Surrogate-model predictions

Ti2GaN(0001) with a niobium disilicide (0001) overlayer by estimated r2SCAN+rVV10 => work of interfacial separation 4.9 J/m^2
CuZn(110) deposited on beryllium aluminate (100) by estimated r2SCAN+rVV10 (remark: this method failed a lab check: a work of adhesion's change between two substrates) => work of separation (WoS) 1.31 J/m^2
barium triselenide (100) with a FeNi3(111) overlayer by estimated r2SCAN+rVV10 (remark: this method failed a lab check: work of separation) => work of interfacial separation 2.32 J/m^2
tantalum(111) with a TaRu(101) overlayer by estimated r2SCAN+rVV10 => work of interfacial separation 4.42 J/m^2
cesium lead fluoride (100) with a zirconium monosilicide (010) overlayer by estimated r2SCAN+rVV10 (remark: this method failed a lab check: work of separation) => work of interfacial separation 0.71 J/m^2
YGe(111) with a copper(111) overlayer by estimated r2SCAN+rVV10 => work of interfacial separation 2.35 J/m^2
aluminum nitride (0001)B with a Pt6Si5(001) overlayer by estimated r2SCAN+rVV10 (remark: this method failed a lab check: work of separation) => work of interfacial separation 2.53 J/m^2
P-3m1 Ge2Sb2Te5(0001) on Pnma Cd2GeAs4(100) by estimated r2SCAN+rVV10 => work of interfacial separation 0.4 J/m^2
Sc5Ge3(10-10) with a Hf5Si3(10-11) overlayer by estimated r2SCAN+rVV10 => work of interfacial separation 2.92 J/m^2
Pb(111) on YVO4(110) (zircon structure) by estimated r2SCAN+rVV10 (remark: this method failed a lab check: a work of adhesion's change between two substrates) => work of separation (WoS) 0.45 J/m^2
Ba2ZrS4(001) with a niobium-germanium(100) overlayer by estimated r2SCAN+rVV10 (remark: this method failed a lab check: work of separation) => work of interfacial separation 1.83 J/m^2
ditellurium pentoxide (10-1) with a tantalum disilicide (0001) overlayer by estimated r2SCAN+rVV10 (remark: this method failed a lab check: work of separation) => work of interfacial separation 3.07 J/m^2
lanthanum zirconate (110) with a Nb5Te4(100) overlayer by estimated r2SCAN+rVV10 (remark: this method failed a lab check: work of separation) => work of interfacial separation 1 J/m^2
dititanium nitride (110) with a V3B4(112) overlayer by estimated r2SCAN+rVV10 => work of interfacial separation 4.62 J/m^2
Fm-3m ZrB12(110) on Pnnm NiSb2(010) by estimated r2SCAN+rVV10 => work of interfacial separation 2.11 J/m^2
sodium yttrium sulfide (10-14) with a lead(100) overlayer by estimated r2SCAN+rVV10 (remark: this method failed a lab check: work of separation) => work of interfacial separation 0.45 J/m^2
Ba(110) on TaB(101) (CrB structure) by estimated r2SCAN+rVV10 (remark: this method has passed no lab check, and failed one on pairs that react) => work of separation (WoS) 1.75 J/m^2
Fd-3m TiW(111) [bcc (111)] on I-42d CaGeN2(001) by estimated r2SCAN+rVV10 (remark: this method failed a lab check: work of separation) => work of interfacial separation 4.22 J/m^2
Pm-3m ScRh3(100) on I-4 Cu2ZnGeTe4(001) by estimated r2SCAN+rVV10 (remark: this method failed a lab check: work of separation) => work of interfacial separation 3.03 J/m^2
calcium pyroniobate (110) with a zinc telluride (110) overlayer by estimated r2SCAN+rVV10 => work of interfacial separation 0.34 J/m^2
Cu2SiS3(010) with a CaAg(010) overlayer by estimated r2SCAN+rVV10 (remark: this method failed a lab check: work of separation) => work of interfacial separation 1.57 J/m^2
Im-3m Na(111) on C2/m CuAl(001) by estimated r2SCAN+rVV10 => work of interfacial separation 1.46 J/m^2
lanthanum fluoride selenide (0001) with a calcium chromate (100) overlayer by estimated r2SCAN+rVV10 => work of interfacial separation 0.58 J/m^2
calcium fluoride (111) with a Ca3GeO(110) overlayer by estimated r2SCAN+rVV10 => work of interfacial separation 0.9 J/m^2